Within ML-r²SCAN+rVV10, amorphous B46Al23C31 at 2.098 g/cm³ (remark: a learned potential made the glass) is found to have a Young's modulus of 187 GPa.
Within ML-r²SCAN+rVV10, a-Si₀.₈₆Ca₀.₁₄O₀.₄₂₉N₀.₉₅₄ (remark: a learned potential made the glass) is found to have a Young's modulus of 170 GPa.
Within ML-r2SCAN, amorphous Zr₅₇Co₂₀Ta₁₃C₁₀ alloy (at.%) (remark: a learned potential made the glass; the modulus is about 15% above a fully relaxed glass's) is found to have a Young's modulus of 93 GPa.
Within ML-r²SCAN+rVV10, a-Nb₄₀B₇N₂₇H₂₆ (at.%, mass density 2.401 g cm⁻³) (remark: a learned potential made the glass) is found to have a Young's modulus of 214 GPa.
amorphous As75Y25 oxide was studied in ML-r²SCAN+rVV10 (remark: a learned potential made the glass), where its Young's modulus equals 58 GPa.
Within ML-r²SCAN+rVV10, a-Al₅₅B₇N₃₈ (at.%, mass density 2.589 g cm⁻³) (remark: a learned potential made the glass) is found to have a Young's modulus of 239 GPa.
Within ML-r²SCAN+rVV10, a-(In₂O₃)₀.₇₁(Bi₂O₃)₀.₂₉ (remark: a learned potential made the glass) is found to have a Young's modulus of 76 GPa.
amorphous As22Ge13Se65 was studied in ML-r²SCAN+rVV10 (remark: a learned potential made the glass), where its Young's modulus equals 14.1 GPa.
a-(TeO₂)₀.₆₆(SiO₂)₀.₃₄ was studied in ML-r²SCAN+rVV10 (remark: a learned potential made the glass), where its Young's modulus equals 50.5 GPa.
Within ML-r2SCAN, amorphous Ni₈₂Nb₁₈ alloy (at.%) (remark: a learned potential made the glass; the modulus is about 15% above a fully relaxed glass's) is found to have a Young's modulus of 135 GPa.
a-(La₂O₃)₀.₇(B₂O₃)₀.₃ was studied in ML-r²SCAN+rVV10 (remark: a learned potential made the glass), where its Young's modulus equals 75 GPa.
Within ML-r2SCAN, a-Si₅₃B₃₀P₁₇ (at.%) (remark: a learned potential made the glass; the modulus is about 15% above a fully relaxed glass's) is found to have a Young's modulus of 107 GPa.
a-(In₂O₃)₀.₆₃₉(SiO₂)₀.₃₁₉(Ga₂O₃)₀.₀₄₂ was studied in ML-r²SCAN+rVV10 (remark: a learned potential made the glass), where its Young's modulus equals 99 GPa.
Within ML-r²SCAN+rVV10, a-Ge₁₃P₈Te₄₇Se₃₂ (at.%) (remark: a learned potential made the glass) is found to have a Young's modulus of 17.1 GPa.
a-(ZnO)₀.₆₆₇(TiO₂)₀.₂₇₅(Ta₂O₅)₀.₀₅₈ was studied in ML-r²SCAN+rVV10 (remark: a learned potential made the glass), where its Young's modulus equals 99 GPa.
a-(GeO₂)₀.₈₂₂(Al₂O₃)₀.₁₁₁(ZrO₂)₀.₀₆₇ was studied in ML-r²SCAN+rVV10 (remark: a learned potential made the glass), where its Young's modulus equals 60 GPa.